These calculated values have been blurred a little, so none is exact.

For the aluminum–vacancy complex (AlSi–VN) in β-Si₃N₄, the charge-state transition level (-/0) under the CBM at the approximate DFT-HSE06 level of theory is 2.12 eV.
We consider the boron–boron complex (BC–BC) in beta-SiC (remark: at or just beyond a band edge in HSE06), for which the approximate DFT-HSE06 charge-state transition level (+/4+) under the CBM is 2.4 eV.
Property: charge-state transition level (2+/3+) under the CBM; system: the nitrogen–nitrogen complex (NSe–NSe) in zinc-blende ZnSe (remark: the host may rearrange around N_Se–N_Se(+2)); approximate DFT-HSE06 value: about 1.83 eV.
Our approximate DFT-HSE06 estimate of the charge-state transition level (0/+) under the CBM for the tungsten–vacancy complex (WHf–VZr) in HfZrO₄ (Pc, #7, an ordered alloy) (remark: the host may rearrange around W_Hf–v_Zr(+1); a level of W_Hf–v_Zr may be missing) is 4.02 eV.
The charge-state transition level (6+/8+) under the CBM that approximate DFT-HSE06 assigns to the carbon–carbon complex (CO–CO) in HfZrO₄ (Pc, #7, an ordered alloy) (remark: the host may rearrange around C_O–C_O(+8); C_O–C_O(+8) may not be converged; the host may rearrange around C_O–C_O(+6); C_O–C_O(+6) may not be converged; a level of C_O–C_O may be missing) is about 3.64 eV.
Method: approximate DFT-HSE06; property: charge-state transition level (+/2+) under the CBM; structure: the magnesium–vacancy complex (MgSi–VO) in quartz (SiO₂) (P3₂21, #154) (remark: the host may rearrange around Mg_Si–v_O(+2); a lower state of Mg_Si–v_O(+2) may be missing; Mg_Si–v_O(+2) may not be converged); value: 6.8 eV.
With approximate DFT-HSE06, the charge-state transition level (6+/8+) under the CBM for the carbon–carbon complex (CO–CO) in bixbyite In₂O₃ (remark: C_O–C_O(+8) is lower with its parts further apart; C_O–C_O(+8) may not be converged; C_O–C_O(+6) may not be converged; a level of C_O–C_O may be missing) is about 2.56 eV.
